Estimates, from a fitted model

# ML-estimated bulk modulus K [GPa]; ML-estimated volume per atom [Å³]; ML-estimated highest phonon frequency [cm⁻¹]; ML-estimated ΔH_f [eV/atom]
Ba3YAlGeO8: 104 15.82 830 -3.19
ZnCo: 147 12.38 253 -0.11
K2V2CuP2O12: 46.3 13.71 1227 -2.34
GaVO2 [R-3m]: 156 10.94 629 -2.10
K2AlO3: 60 15.96 787 -2.47
Na6ZnO4: 58 13.80 503 -1.58
SrPr2Zr3O10: 157 13.98 759 -3.76
PbNaF3: 41.8 15.25 375 -2.56
PbMn2O4: 104 12.25 685 -1.79
VHO3: 33.6 10.97 2345 -1.91
Rb2MgPbF8: 40.7 15.85 552 -2.87
SiCu: 119 14.02 383 -0.04
Na2Hg3O4 [Ibam]: 48.7 15.82 606 -0.88
Sr2F2Mg2OSe2 [I4/mmm]: 66 18.35 496 -2.88
EuYO3: 146 14.49 588 -3.73
Pt2.97Pd0.03AlC: 225 13.32 620 -0.42
YAl2C2: 142 13.01 661 -0.56
Nd4B4Cl5: 60 20.3 710 -1.68
YbCu4.4Al7.6: 110 15.44 376 -0.29
Ir0.67Re0.33: 363 14.19 179 -0.20
HoCuO3 [Pnma]: 154 11.48 644 -2.33
Ta14O5: 261 14.61 482 -1.07
MnNi12: 185 11.11 295 -0.06
Sr3Gd4O9: 109 15.96 633 -3.51